Machine-learning estimates, not calculations

With ML-HSE06, we obtain for a N_i interstitial beside Hf substituting for Ga in wurtzite GaN a defect-pair binding energy for Hf_Ga(+1) + N_i(+1) → Hf_Ga–N_i(+2) of -0.49 eV.

Calculations on the Ag_Si substitutional defect and substitutional Mo on the C site side by side in 3C-SiC [F-43m] with surrogate HSE06 (remark: shallow levels aren't counted) yield a location of ε(+2/+1) above the valence band edge of 0.04 eV.

Calculations on Mg on Ge's site next to Sb on Ge's site in germanium with surrogate HSE06 yield a binding energy (attraction positive) for Mg_Ge(-2) + Sb_Ge(+1) → Mg_Ge–Sb_Ge(-1) of 0.81 eV.

Calculations on one Mo atom in place of a host B atom next to P at a site normally held by B in h-BN [P63/mmc] with ML-estimated HSE06 yield an association energy for Mo_B(0) + P_B(0) → Mo_B–P_B(0) of 1.16 eV.

Calculations on the interstitial Pt atom in charge state +2 in CdTe [F-43m] (zinc-blende) with estimated r2SCAN yield a rate-limiting migration barrier of 0.82 eV.

With ML-predicted HSE06, we obtain for N replacing an O atom next to substitutional P on the O sublattice in monoclinic HfO2 a binding energy (positive if they attract) (between neutral defects) of 2.38 eV.

With ML-estimated HSE06, we obtain for interstitial Hf with charge 0 in WS2 (bulk 2H) an activation energy for migration of 1.62 eV.

Calculations on Sn substituting for Zn beside an In atom occupying a Zn site in zinc-blende ZnSe with estimated HSE06 (remark: shallow levels aren't counted) yield an energy of the +3/+1 transition below the conduction band bottom of 1.2 eV.

With estimated HSE06, we obtain for magnesium in place of one silicon atom beside chlorine in place of one nitrogen atom in sinoite (Si2N2O) a binding energy with pair and constituents neutral of 7.56 eV.

With surrogate HSE06, we obtain for a single Zn atom replacing Si adjacent to Sb substituting for Si in silicon a binding energy (Fermi level at the valence band's top) of 0.54 eV.

Calculations on Cl substituting O and migrating via a O vacancy [+3] in ZrO2 [P42/nmc] (tetragonal) with surrogate HSE06 yield a diffusion barrier of 1.28 eV.

With ML-r2SCAN, we obtain for interstitial Na, q = +1 in YOF (rhombohedral) a kinetic barrier to long-range diffusion of 1.89 eV.